Estimated by a model fitted to DFT

When C2/m As2Te3(100) on I-42m NiSi3P4(100) is calculated with ML-predicted r²SCAN+rVV10, the work of separation is 0.5 J/m².
We ran ML-predicted r²SCAN+rVV10 on the Pm-3m VIr3 (111)/Fm-3m Rh (111) interface and found that its work of separation is 5.75 J/m².
We ran ML-predicted r²SCAN+rVV10 on the Fm-3m Na2O (111)/P-3m1 Pd3P2S8 (0001) interface and found that its work of separation is 0.31 J/m².
We ran ML-predicted r²SCAN+rVV10 on the Pmmn Cu3Sn (100)/I4/mcm Mo5Si3 (101) interface and found that its work of separation is 3.06 J/m².
We ran ML-predicted r²SCAN+rVV10 on the Pnma SrNbO3 (100)/Pm-3m ScPd3 (110) interface and found that its work of separation is 2.82 J/m².
When Fddd TiSi2(010) on P63/mmc Er(0001) is calculated with ML-predicted r²SCAN+rVV10, the work of separation is 3.07 J/m².
When Fm-3m HfB12(100) on R-3m Sb2Te3(0001) is calculated with ML-predicted r²SCAN+rVV10 (remark: this method failed a lab check: work of separation), the work of separation is 0.79 J/m².
When Fm-3m LaSb(100) on R-3m Ti5Al2C3(0001) is calculated with ML-predicted r²SCAN+rVV10, the work of separation is 2.3 J/m².
When Fm-3m NiSi2(110) on Fm-3m ZrB12(110) is calculated with ML-predicted r²SCAN+rVV10, the work of separation is 3.2 J/m².
When the Fm-3m YB12 (111)/Fm-3m Cu (111) interface is calculated with ML-predicted r²SCAN+rVV10, the work of separation is 4.05 J/m².
We ran ML-predicted r²SCAN+rVV10 on P63/m Nb3Se4(10-10) on P63/mmc Cr2AlC(0001) and found that its work of separation is 2.12 J/m².
When the Pmmn Ag3Sn (001)/Cmc21 Si2N2O (010) interface is calculated with ML-predicted r²SCAN+rVV10 (remark: this method failed a lab check: work of separation), the work of separation is 1.28 J/m².